Values estimated by a neural network for known or invented materials (not simulated directly):

Crystal & Space group & Theory & Maximum local magnetic moment [μ_B] \\
\hline
Cr2MnSrSe6 & Cmc21 & ML-r2SCAN meta-GGA & 3.62 \\
Cr4Nb2Sc6N9 & Cmce & ML-r2SCAN meta-GGA & 2.06 \\
CaFe6H4Pt2 & P42/mmc & ML-r2SCAN meta-GGA & 2.88 \\
GaRu3CuMoTiB & P4/nmm & ML-r2SCAN meta-GGA & 0.309 \\